Estimated by a model fitted to DFT

[ML-estimated r2SCAN+rVV10] Fe3Al (100)/ScPdSb (100) interface (remark: this method failed a lab check: work of separation): work of separation per unit area = 2.52 J/m^2
[ML-estimated r2SCAN+rVV10] LaSn3 (100)/NbIr3 (111) interface: work of separation per unit area = 3.15 J/m^2
[ML-estimated r2SCAN+rVV10] Ru5Si3 (010)/fcc Co (111) interface: work of separation per unit area = 3.98 J/m^2
[ML-estimated r2SCAN+rVV10] Pt2Si (112)/CrB4 (101) interface: work of separation per unit area = 2.94 J/m^2
[ML-estimated r2SCAN+rVV10] CaTe (100)/CsO (010) interface: work of separation per unit area = 0.55 J/m^2
[ML-estimated r2SCAN+rVV10] Ti3Al (0001)/Sr2Ta2O7 (010) interface (remark: this method failed a lab check: work of separation): work of separation per unit area = 1.87 J/m^2
[ML-estimated r2SCAN+rVV10] YSe (100)/IrO2 (110) interface: work of separation per unit area = 3.48 J/m^2
[ML-estimated r2SCAN+rVV10] TiSe (10-10)/Li3Sb (100) interface (remark: this method failed a lab check: work of separation): work of separation per unit area = 0.57 J/m^2
[ML-estimated r2SCAN+rVV10] Fm-3m Au(111) on Cmcm DyCl3(010) (remark: this method failed a lab check: work of separation): work of separation per unit area = 0.37 J/m^2
[ML-estimated r2SCAN+rVV10] TbZn (100)/HfS3 (001) interface (remark: this method failed a lab check: work of separation): work of separation per unit area = 2.98 J/m^2
[ML-estimated r2SCAN+rVV10] ErMg (100)/AuSn (0001) interface: work of separation per unit area = 3.37 J/m^2
[ML-estimated r2SCAN+rVV10] Ti2AlN (0001)/Rb2S (110) interface (remark: this method failed a lab check: work of separation): work of separation per unit area = 1.14 J/m^2
[ML-estimated r2SCAN+rVV10] TaO2 (101)/NaHF2 (01-12) interface (remark: this method failed a lab check: work of separation): work of separation per unit area = 1.28 J/m^2
[ML-estimated r2SCAN+rVV10] ZrSi2 (010)/TaSi2 (10-10) interface: work of separation per unit area = 3.37 J/m^2
[ML-estimated r2SCAN+rVV10] Ta3Al2C (100)/K2SnCl6 (100) interface (remark: this method failed a lab check: work of separation): work of separation per unit area = 1.28 J/m^2
[ML-estimated r2SCAN+rVV10] HoHg (110)/Nb3Si2 (100) interface: work of separation per unit area = 2.86 J/m^2
[ML-estimated r2SCAN+rVV10] FeCo (110)/TiGa3 (001) interface: work of separation per unit area = 4.13 J/m^2
[ML-estimated r2SCAN+rVV10] Ir3Ge7 (100)/HoTe (100) interface: work of separation per unit area = 1.63 J/m^2
[ML-estimated r2SCAN+rVV10] P3121 IrGe4(10-10) on Pm-3m KMgF3(100) (remark: this method failed a lab check: work of separation): work of separation per unit area = 0.34 J/m^2
[ML-estimated r2SCAN+rVV10] PbClF (001)/CsF (100) interface: work of separation per unit area = 0.24 J/m^2
[ML-estimated r2SCAN+rVV10] Ag2O (110)/SiO2 (110) [I-42d] interface: work of separation per unit area = 1.55 J/m^2
[ML-estimated r2SCAN+rVV10] SrHg (110)/Sb2S3 (100) interface (remark: this method failed a lab check: work of separation): work of separation per unit area = 1.22 J/m^2
[ML-estimated r2SCAN+rVV10] Fe3Al2Si4 (021)/Mo (100) interface: work of separation per unit area = 4.52 J/m^2
[ML-estimated r2SCAN+rVV10] Ru7B3 (10-10)/Pd2B (010) interface: work of separation per unit area = 4.08 J/m^2
[ML-estimated r2SCAN+rVV10] YPt3 (100)/ZnAl2Te4 (100) interface (remark: this method failed a lab check: work of separation): work of separation per unit area = 2.32 J/m^2
[ML-estimated r2SCAN+rVV10] Ir (111)/Ba3SnO (111) interface: work of separation per unit area = 2.83 J/m^2
[ML-estimated r2SCAN+rVV10] YSi (010)/Dy (10-11) interface: work of separation per unit area = 1.73 J/m^2
[ML-estimated r2SCAN+rVV10] Pt (111)/NdSe2 (10-2) interface (remark: this method failed a lab check: work of separation): work of separation per unit area = 2.13 J/m^2
[ML-estimated r2SCAN+rVV10] SrMg (100)/PtAl (110) interface: work of separation per unit area = 2.98 J/m^2
[ML-estimated r2SCAN+rVV10] TiIr3 (100)/ScB12 (110) interface: work of separation per unit area = 4.88 J/m^2
[ML-estimated r2SCAN+rVV10] InF3 (10-14)/GeF2 (100) interface: work of separation per unit area = 0.97 J/m^2
[ML-estimated r2SCAN+rVV10] PtS (101)/Ag2GeO3 (001) interface: work of separation per unit area = 1.5 J/m^2